Estimated by a model fitted to DFT

Zr$_{3}$Te(110) on a GaAs(110) substrate by estimated r2SCAN+rVV10 (remark: this method failed a lab check: work of separation) => ideal work of separation 3.26 J/m2
Pd$_{4}$S(110) on a HgCdTe$_{2}$(100) [zincblende (110)] substrate by estimated r2SCAN+rVV10 (remark: this method failed a lab check: work of separation) => ideal work of separation 1.84 J/m2
MgTe$_{2}$(100) on a Zr$_{3}$GeO$_{8}$(001) substrate by estimated r2SCAN+rVV10 => ideal work of separation 0.63 J/m2
ScB$_{2}$(0001) on a Pt(111) substrate by estimated r2SCAN+rVV10 => ideal work of separation 5.64 J/m2